Values estimated by a neural network for known or invented materials

crystal  symmetry  case  theory  remark  ionization energy [eV]
(1 1 0) tetragonal ordered Mg<sub>0.2</sub>Zn<sub>0.8</sub>S surface  I-4, no. 82  from the bulk band edges  ML-r2SCAN+rVV10  -  6.43
(0 2 1) orthorhombic F8 K2 Re1 surface  Pnma, no. 62  from the bulk band edges  ML-DFT (r2SCAN)  -  6.56
MgSiN2  Pna21  (100) surface, from the bulk band edges  ML-hybrid DFT (HSE06)  -  6.18
(0 1 -1) triclinic Cu1 P10 surface  P-1, no. 2  from the bulk band edges  ML-hybrid DFT (HSE06)  -  5.45
Sn12Ge11TeO48  P2/m  (10-1) surface, from the bulk band edges  ML-DFT (r2SCAN)  -  6.68
(1 1 0) orthorhombic Ca1 Ir1 O6 Te1 surface  Cmm2, no. 35  from the bulk band edges  ML-hybrid DFT (HSE06)  -  6.36
(0001) rhombohedral Li6 Na1 O6 Ta1 surface  R-3m, no. 166  from the bulk band edges  ML-hybrid DFT (HSE06)  -  4.17
(1 0 3) tetragonal Cu1 Ge1 Li1 S4 Zn1 surface  I-4, no. 82  from the bulk band edges  ML-hybrid DFT (HSE06)  -  6.34
TlCuMoSe2S2  C2  (111) surface, from the bulk band edges  ML-DFT (r2SCAN)  -  5.47
(1 0 1) tetragonal Ag5 O4 P1 S1 surface  P4/nmm, no. 129  from the bulk band edges  ML-DFT (r2SCAN)  -  5.56
(2 0 -1) monoclinic Ba2 Cu1 O3 surface  C2/m, no. 12  from the bulk band edges  ML-hybrid DFT (HSE06)  -  3.39
(2 1 1) cubic Cd1 Cl3 Rb1 surface  Pm-3m, no. 221  from the bulk band edges  ML-r2SCAN+U  -  7.56
Ho3CrO6  R-3  (01-12) surface, from the bulk band edges  ML-hybrid DFT (HSE06)  4f levels left out  5.37
(1 0 0) tetragonal Ag1 O4 Pr1 Sn1 surface  P4/nmm, no. 129  from the bulk band edges  ML-DFT (r2SCAN)  4f levels left out  5.12
(1 1 -1) monoclinic B2 O6 U1 surface  C2/c, no. 15  from the bulk band edges  ML-hybrid DFT (HSE06)  -  9.23
(0 0 1) monoclinic Ac1 Sc2 Te6 Tl3 surface  C2/m, no. 12  from the bulk band edges  ML-hybrid DFT (HSE06)  -  3.45
(0 1 0) monoclinic O7 Sc2 V2 surface  Cm, no. 8  from the bulk band edges  ML-hybrid DFT (HSE06)  -  5.53
(1 0 -2) monoclinic Cu1 O8 Ti3 surface  P2<sub>1</sub>/c, no. 14  from the bulk band edges  ML-hybrid DFT (HSE06)  -  8.11
(0 0 1) tetragonal Cu2 Ge1 O2 S2 Zn2 surface  I4/mmm, no. 139  from the bulk band edges  ML-DFT (r2SCAN)  -  4.87
(1 1 2) tetragonal Ba1 La2 Mg1 S5 surface  I4/mcm, no. 140  from the bulk band edges  ML-hybrid DFT (HSE06)  -  5.86
(1 0 -1) monoclinic C<sub>7</sub>H<sub>4</sub>OCl<sub>2</sub> surface  P2<sub>1</sub>, no. 4  from the bulk band edges  ML-DFT (r2SCAN)  -  5.93
Cs2PoI6  Fm-3m  (111) surface, from the bulk band edges  ML-r2SCAN+rVV10  -  6.02
(1 1 0) triclinic Ge6 H8 Mg1 N12 Na2 surface  P-1, no. 2  from the bulk band edges  ML-DFT (r2SCAN)  -  5.38
(1 0 1) tetragonal Cs1 F3 K1 surface  I4/mcm, no. 140  from the bulk band edges  ML-hybrid DFT (HSE06)  -  7.39
(0 1 0) triclinic K2 O8 Se1 Te1 surface  P-1, no. 2  from the bulk band edges  ML-hybrid DFT (HSE06)  -  7.50
MgCdS2  C2/m  (001) surface, from the bulk band edges  ML-r2SCAN+rVV10  -  6.02
(1 0 0) monoclinic Cd1 Cu2 Se2 Si1 Te2 surface  C2, no. 5  from the bulk band edges  ML-hybrid DFT (HSE06)  -  5.04
SrO  P63/m  (10-10) surface, from the bulk band edges  ML-DFT (r2SCAN)  -  3.57
Mn3O2(TeO3)2  C2/c  (130) surface, from the bulk band edges  ML-hybrid DFT (HSE06)  -  5.71
(0 0 1) monoclinic As2 S6 Zn2 surface  C2/m, no. 12  from the bulk band edges  ML-hybrid DFT (HSE06)  -  6.56
(0 1 3) orthorhombic Mg2 S4 Ti1 surface  Pnma, no. 62  from the bulk band edges  ML-DFT (r2SCAN)  -  6.78
(01-15) rhombohedral Ba4 Mn3 O12 Zr1 surface  R-3m, no. 166  from the bulk band edges  ML-r2SCAN+U  -  5.85